CoS2(100) contact on PbClF(001), lattice match 2 | ML-r2SCAN+rVV10 with HSE06 band edges (remark: this method failed a lab check) | n-type Schottky barrier height: 0.91 eV
AuOs on amorphous ZrO2 with 4.5 O/nm² between them | ML-r2SCAN (remark: a learned potential made the glass; this method failed a lab check) | WF_eff: 5.37 eV
glassy 32.6La2O3-48.5SiO2-18.9Ta2O5 (mol%) | ML-r2SCAN (remark: a learned potential made the glass) | predicted band gap including tail states: 4.21 eV
a-Hf0.6La0.4O1.8–GaN interface | ML-r2SCAN with hybrid band edges (remark: a learned potential made the glass; this method failed a lab check) | electron injection barrier: 1.85 eV
Nb2BiO6 (P21) | ML-HSE06 | predicted band gap: 0.77 eV
aluminum orthovanadate (Cmcm, orthorhombic) | ML-r2SCAN | total (electronic + ionic) dielectric constant: 8.8
RuSi(110) with a Ca(111) overlayer | ML-r2SCAN+rVV10 (remark: this method failed a lab check) | interfacial cleavage energy: 2.37 J/m²
SnTe(110)/BaPd(010) junction | ML-r2SCAN+rVV10 (remark: this method failed a lab check) | work of separation (WoS): 1.10 J/m²
Hf2PdZn3 (P6/mmm, hexagonal) | ML-r2SCAN | plasma energy: 4.18 eV
Mg3ZnSi3As6Se (R3, rhombohedral) | ML-r2SCANh | optical dielectric constant: 7.96
CuVSe2 (I-42d) | ML-r2SCAN | bulk modulus B_0: 67 GPa
ScB2 on β-Ga2O3(100) | ML-r2SCAN with HSE06 band edges (remark: this method failed a lab check) | n-type Schottky barrier height: 0.13 eV
PtTe2/SnS monolayer contact | ML-r2SCAN+rVV10 with HSE06 band edges (remark: this method failed a lab check) | n-type Schottky barrier height: 1.15 eV
amorphous Ge90Ti10 oxide | ML-r2SCAN+rVV10 (remark: a learned potential made the glass) | tensile modulus: 44.0 GPa
YF3(010) with a Sb(0001) overlayer | ML-r2SCAN+rVV10 with HSE06 band edges | n-type Schottky barrier height: 3.97 eV
Cd3Ga8Se14S (R3, rhombohedral), (0001) surface plane, from the bulk band edges | ML-r2SCAN | ionisation energy: 6.23 eV